Surrogate-model predictions

{"formula": "Fm-3m Al(111) on I4/mcm Nb5Si3(110)", "xc": "ML-r2SCAN+rVV10", "work of separation [J/m²]": 3.38}
{"formula": "HoRh (110) (Pm-3m)/TaNi2 (112) (I4/mmm) junction", "xc": "ML-r2SCAN+rVV10", "work of separation [J/m²]": 3.48}
{"formula": "YB4 (100) (P4/mbm)/ScPt (111) (Pm-3m) junction", "xc": "ML-r2SCAN+rVV10", "work of separation [J/m²]": 2.74}
{"formula": "PbS (100) (Fm-3m)/In4Sn3O12 (100) (P-1) junction", "xc": "ML-r2SCAN+rVV10", "work of separation [J/m²]": 0.89}
{"formula": "Sr(001) on CoSi(001) (FeSi structure)", "xc": "ML-r2SCAN+rVV10", "remark": "this method has passed no lab check, and failed one on pairs that react", "work of separation [J/m²]": 2.08}
{"formula": "Ta5B6 (010) (Cmmm)/ScTaO4 (010) (P2/c) junction", "xc": "ML-r2SCAN+rVV10", "remark": "this method failed a lab check: work of separation", "work of separation [J/m²]": 1.16}
{"formula": "NdS2 (010) (P2_1/c)/MgS (100) (Fm-3m) junction", "xc": "ML-r2SCAN+rVV10", "work of separation [J/m²]": 0.49}
{"formula": "Pt (100) (Fm-3m)/La2O2Se (0001) (P-3m1) junction", "xc": "ML-r2SCAN+rVV10", "remark": "this method failed a lab check: work of separation", "work of separation [J/m²]": 1.67}
{"formula": "Zr2InN (0001) (P6_3/mmc)/GaF3 (10-14) (R-3c) junction", "xc": "ML-r2SCAN+rVV10", "remark": "this method failed a lab check: work of separation", "work of separation [J/m²]": 3.64}
{"formula": "TiRu (111) (Pm-3m)/Ca (100) (Fm-3m) junction", "xc": "ML-r2SCAN+rVV10", "work of separation [J/m²]": 2.76}
{"formula": "Ni (100) (Fm-3m)/SrAl4O7 (110) (C2/c) junction", "xc": "ML-r2SCAN+rVV10", "remark": "this method failed a lab check: work of separation", "work of separation [J/m²]": 1.55}
{"formula": "Cu2CdSnS4 (001) (I-42m)/CuAlO2 (10-10) (P6_3/mmc) junction", "xc": "ML-r2SCAN+rVV10", "work of separation [J/m²]": 0.39}
{"formula": "Nb (110)–OsO2 (110) (rutile structure) interface", "xc": "ML-r2SCAN+rVV10", "remark": "this method has passed no lab check, and failed one on pairs that react", "work of separation [J/m²]": 4.31}
{"formula": "Nb5Te4 (110) (I4/m)/Sn (101) (I4_1/amd) junction", "xc": "ML-r2SCAN+rVV10", "work of separation [J/m²]": 0.69}
{"formula": "La (111)–MgGa2O4 (001) (spinel structure) interface", "xc": "ML-r2SCAN+rVV10", "remark": "this method failed a lab check: a work of adhesion's change between two substrates", "work of separation [J/m²]": 1.31}
{"formula": "Cu2O (110) (Pn-3m)/HfS3 (001) (P2_1/m) junction", "xc": "ML-r2SCAN+rVV10", "work of separation [J/m²]": 0.79}
{"formula": "Zr (0001) (P6_3/mmc)/TaTe4 (110) (P4/mcc) junction", "xc": "ML-r2SCAN+rVV10", "work of separation [J/m²]": 2.4}
{"formula": "AgAlSe2 (110) (I-42d)/YOF (0001) (R-3m) junction", "xc": "ML-r2SCAN+rVV10", "work of separation [J/m²]": 0.51}
{"formula": "Zr3O (10-11) (R-3c)/FePd (101) (P4/mmm) junction", "xc": "ML-r2SCAN+rVV10", "work of separation [J/m²]": 3.33}
{"formula": "PbF4 (001) (I4/mmm)/SrTiN2 (001) (P4/nmm) junction", "xc": "ML-r2SCAN+rVV10", "work of separation [J/m²]": 2.53}
{"formula": "Ti5Se4 (100) (I4/m)/Ga2S3 (010) (Cc) junction", "xc": "ML-r2SCAN+rVV10", "remark": "this method failed a lab check: work of separation", "work of separation [J/m²]": 1.02}
{"formula": "LaSn3 (100) (Pm-3m)/HfTe2 (0001) (P-3m1) junction", "xc": "ML-r2SCAN+rVV10", "work of separation [J/m²]": 0.93}
{"formula": "Mo (100) (Im-3m)/Ho (0001) (P6_3/mmc) junction", "xc": "ML-r2SCAN+rVV10", "work of separation [J/m²]": 3.78}
{"formula": "Im-3m Fe(110) on C2/m NiPS3(001)", "xc": "ML-r2SCAN+rVV10", "remark": "this method failed a lab check: work of separation", "work of separation [J/m²]": 2.09}